ML estimates for real and hypothetical materials (not simulated directly):

Rh2Sn on CdS(0001) by ML-r²SCAN => interfacial energy γ 0.75 J m-2